Task: estimate the ML-r2SCAN result for Ti2LiN3 [No. 164].
Answer: static permittivity 121

Task: estimate the ML-r2SCAN and r2SCAN+rVV10 result for BBr3 (boron tribromide) [No. 176].
Answer: static permittivity 4.0

Task: estimate the ML-r2SCANh result for GaMg2SiGeP5 [No. 20].
Answer: static permittivity 10

Task: estimate the ML-HSE06 result for Cs2RuO3 [P321].
Answer: static permittivity 9